| formula | symmetry | case | theory | remark | result |
|---|---|---|---|---|---|
| Hf14V21Co2Pt14 | P-3m1 | - | ML-r2SCAN meta-GGA | - | Young's modulus 225 GPa |
| F2ZrPd | F-43m | - | ML-r2SCAN meta-GGA | - | reflectance (633 nm) 34.7 % |
| Pd2Cr3Zn5Y2 | Fmmm | - | ML-r2SCAN meta-GGA | - | mean sound speed 2.84 km/s |
| C2SeTe2 | P2_1/c | substitutional N impurity at the Se site (N_{Se}), at the allowed chemical potentials that minimize its formation energy | ML-r²SCAN+rVV10 with HSE06 band edges | further charges may be stable | formation energy with Fermi level at valence band top (charge -1) 3.03 eV |
| In6Rh2PbO | Immm | - | ML-r2SCAN meta-GGA | - | rms Fermi velocity 5.98 ×10⁵ m/s |
| Ag2Ho14Po7O17 | P4/n | temp. 300 K | ML-r2SCAN meta-GGA | - | heat capacity weighted anharmonic linewidth percent of frequency 2.92 |
| Sn5Zr5O14 | P1 | - | ML-HSE06 hybrid DFT | - | estimated least direct gap 1.89 eV |
| Na2LaAg(BSe3)2 | P21/c | - | ML-HSE06 hybrid DFT | - | estimated least direct gap 2.66 eV |
| SrMg2P2O8 | P-3 | - | ML-r2SCAN meta-GGA | - | hole mass (in the ab plane) 14.0 m_e |
| Sr2Zn10Si2SbAu3 | Pmmm | - | ML-r2SCAN meta-GGA | - | resistivity times mean free path along worst axis 59 ×10⁻¹⁶ Ω m² |
| ZrAs6H20C26O8 | P4/nmm | - | ML-r²SCAN+rVV10 | - | gap slope with pressure -154 meV/GPa |
| Mo4Hf3Nb | Pmmm | - | ML-r2SCAN meta-GGA | - | elastic constant (C13) 141 GPa |
| NbN(10-10) (P-6m2)/Ir(111) (Fm-3m) stack, lattice match 2 | - | - | ML-r²SCAN+rVV10 | - | contact potential -0.10 eV |
| CsAsO9S2 | P2_12_12_1 | - | ML-r²SCAN with spin–orbit coupling | - | r2SCAN gap with the coupling 4.28 eV |
| Au4Ga3Ca2 | Fmmm | - | ML-r2SCAN meta-GGA | - | daylight through a 10 nm film 26.2 % |
| ReNa3TeO8 | R3m | - | ML-r²SCAN shifted to the HSE06 gap | - | direct absorption at 589 nm 0.0 per μm |